Values estimated by a neural network for materials that may not exist (not first-principles results)

lead manganite (PbMnO3) (space group #194) by ML-r2SCAN+rVV10 → magnetisation 0.001 T